These calculated values have been blurred a little, so none is exact

At the approximate HSE06 level, a complex of C replacing a N atom and substitutional O on the N sublattice in wurtzite AlN shows a complex binding energy for total charge -2 of -0.1 eV.
At the approximate HSE06 level, a nearest-neighbor pair of a Si atom occupying a Ga site and O on the P site in zinc-blende GaP (F-43m) shows a stabilization energy of the pair in O_P(+1) + Si_Ga(+1) → O_P–Si_Ga(+2) of 0.14 eV.
According to approximate HSE06, the nearest-neighbour configuration of interstitial H and Cl at a site normally held by C in 4H-SiC has a neutral binding energy of 3.15 eV.
According to approximate HSE06, the 1NN complex of a vacancy left by a missing O atom with Si occupying one Hf site in polar orthorhombic HfO2 (Pca21) has a transition level above valence band (+1/0) of 3.84 eV.
According to approximate HSE06, the Al_Hf-Ti_Hf pair in HfZrO4 (Pc) (an ordered alloy) (remark: Al_Hf–Ti_Hf(+1) can rearrange into a lower defect; Al_Hf–Ti_Hf can rearrange into a lower defect; the host may rearrange around Al_Hf–Ti_Hf(+1)) has a +1/0 thermodynamic level below the CBM of 4.72 eV.
At the approximate r2SCAN level, Ca_Ga–V_Ga pair in the -4 charge state in wurtzite GaN (remark: The guest and the vacancy have formal charges of one sign, so they may repel, and be kept together only by the definition) shows a kinetic barrier to long-range diffusion (within the (0 0 1) plane) of 2.49 eV.
According to approximate HSE06, interstitial In [+3] in β-Ga2O3 (remark: In r2SCAN a form with the displaced host atom further from the guest, or the host further rearranged, lies up to 0.2 eV below the lowest compact form) has a hopping barrier for long-range diffusion (along [0 1 0]) of 1.82 eV.
According to approximate HSE06, a N atom occupying an O site paired with Si in place of one Sc atom in cubic Sc2O3 has a position of the +1/0 level above the VBM of 1.7 eV.
According to approximate HSE06, the C_O-P_Si pair in α-quartz SiO2 (remark: the host may rearrange around C_O–P_Si(+3); C_O–P_Si(+3) may not be converged) has a (+3/+1) level measured from the valence band maximum of 1.14 eV.